Estimated by a model fitted to DFT

hexagonal Ti<sub>3</sub>AlC<sub>2</sub>(0001) on a rhombohedral MoB<sub>2</sub>(01-12) substrate
functional: surrogate r2SCAN+rVV10
work of separation: 4.18 J/m²